Surrogate-model predictions for possibly hypothetical materials:

formula	space group	method	phonon free energy at 298 K [meV atom⁻¹]
ZrSiS (zirconium silicon sulfide)	P4/nmm	ML-r²SCAN	17